# Learned estimates of DFT results for known or invented materials (not simulated directly)

Sc (10-10)–ML PtSe2 interface | ML-r²SCAN+rVV10 | work of adhesion W_adh for rigid separation 5.25 J/m2
monolayer SnS on Ti(10-10) | ML-r²SCAN+rVV10 | work of adhesion W_adh for rigid separation 4.80 J/m2
C2H4O2SeS (space group Pc), at 300 K | ML-DFT (r2SCAN) | isotopically pure κ_ph 1.30 W/m-K
Mg2P2O7 (space group C2/m, #12), Sc substitutional on Mg | ML-hybrid DFT (HSE06) (remark: further charges may be stable) | charge-state transition level (0/+1) referenced to the VBM 6.02 eV
CdSb2F12 (space group P-1) | ML-r²SCAN+rVV10 and HSE06 | electronic part of the relative permittivity (ε_el) 2.18
In4Po3Te3 (space group P4/nmm, #129) | ML-r²SCAN+rVV10 | formation energy per atom -0.33 eV atom⁻¹
AuIn2 (111)–ML WSSe (S side down) interface | ML-r²SCAN+rVV10 | work of adhesion W_adh for rigid separation 0.42 J/m2
IrGe (001) on top of AlNbO4 (001) | ML-r²SCAN+rVV10 (remark: this method failed a lab check) | separation work 0.66 J/m2
TiSi2 (111) [Fddd]/SrCN2 (01-12) stack, coincidence cell 2 | ML-r²SCAN+rVV10 with HSE06 band edges (remark: this method failed a lab check) | φ_Bn 2.04 eV
GaRhMoO6 (space group P42nm, #102) | ML-HSE06, on the structure from r²SCAN | electronic part of the relative permittivity (ε_el) 7.62
KWS2 (space group P2/m, #10) | ML-DFT (r2SCAN) | estimated band-gap energy 0.62 eV
glassy 96Ta2O5–4Al2O3 (mol%) | ML-r²SCAN+rVV10 (remark: a learned potential made the glass) | Young's modulus 91 GPa
Au3Cd on amorphous HfO2 | ML-DFT (r2SCAN) (remark: a learned potential made the glass) | work of adhesion W_ad for rigid separation 0.77 J/m2
WMoAsO (space group P4/nmm, #129) | ML-hybrid DFT (HSE06) | estimated band-gap energy 0.00 eV
BaMg4Ga2 (space group Cmmm), (131) surface | ML-DFT (r2SCAN) | workfunction 3.45 eV
Sr4Pt2O(001) (space group I4/mmm, #139) | ML-DFT (r2SCAN) | γ_surf 0.47 J/m2